Estimates, from a fitted model

ML-estimated hardness H [GPa]:
C2 Mo2 Sc1 Ti1 = 10
Zn₀.₉₆Er₀.₀₁₅Mn₀.₀₁₇₄Ni₀.₀₁₁₆SbS₀.₉₉₆ (Pbca, orthorhombic) = 2.7
Nb0.99Ti0.01B2 = 25
Co3 Ge5 Y2 = 5.9
Cl1 Eu3 O4 = 5.6
Y₂.₉₅Ca₀.₀₅GaO₆ = 10
Mg2.98Y0.02Sb2 = 0.61
Nb2Hf (Fd-3m) = 3.1
O1 Re2 = 13
Co0.768SbFe0.015Ni0.029S0.996Ga0.192 = 6.8
Ga2 S1 = 1.6
Ta₀.₇₂W₀.₂₈C = 16
Al11 Ge10 = 4.2
Na2PbO3 (Cmc21) = 2.4
BaMn3N = 6.0
Ce1 Co1 P1 = 7.0
Mg₀.₃₆Y₀.₀₄Fe₀.₄Ti₀.₂ (Fm3̄m, cubic) = 5.0
Hg3 Rh2 Sm1 W2 = 3.8
Be1 P1 Te1 = 5.3
Al1 B2 Ti2 = 13
Mn2.66Rh4.6Ni0.4B2 = 7.2
Hf₀.₂₅Zr₀.₇₅B₂ = 20
V2 W1 = 5.5
Lu3 O12 Sb5 = 4.6